| crystal | space group | case | theory | remark | result |
|---|---|---|---|---|---|
| CaIn2P2 | P63/mmc | - | ML-HSE06 | - | electronic permittivity 10 |
| Dy2PdGeO6 | P21/c, monoclinic | (001) surface plane, from the bulk band edges | ML-HSE06 | 4f levels left out | ionization energy 5.9 eV |
| SrSnGeO5 | P21/c, monoclinic | neutral Sn-site vacancy, Sn-rich conditions | ML-r²SCAN | - | formation energy 10.4 eV |
| B-terminated niobium diboride (0001)–strontium(111) interface | - | - | ML-r²SCAN+rVV10 | this method failed a lab check | work of separation 3.0 J/m² |
| YTi7GaSi2O20 | C2, monoclinic | - | ML-r²SCAN+U | - | hole mass 16 m_e |
| ZnP4 | P41212 | Ge on P's site | ML-DD-RSH-CAM | further charges may be stable | transition level above valence band (0/-1) 0.0 eV |
| RaNiS2 | Cmcm, orthorhombic | - | ML-HSE06 | - | electronic permittivity 5.7 |
| InAs0.3125P0.6875–AlAs0.875Sb0.125 heterointerface grown on Ge(110) | - | - | ML-HSE06+SOC | this method failed a lab check | hole barrier from the first layer into the second 0.2 eV |
| Ru4Pd5 | P63/mcm, hexagonal | - | ML-r²SCAN | - | plasma frequency 4.3 eV |
| Y12Fe6Ga | Im-3, cubic | - | ML-r²SCAN | - | predicted band gap 0.0 eV |
| Sr6CdTi(GdO3)6 | R-3, rhombohedral | - | ML-r²SCAN | - | electronic permittivity 4.0 |
| iridium ditelluride/1L hafnium diselenide contact | - | - | ML-r²SCAN+rVV10 with HSE06 band edges | this method failed a lab check | electron barrier 0.3 eV |